Estimates for ideal, clean interfaces

- cubic Rb2Se(111) grown on cubic Ca3BiN(110): surrogate r2SCAN+rVV10 ideal work of separation 0.51 J m-2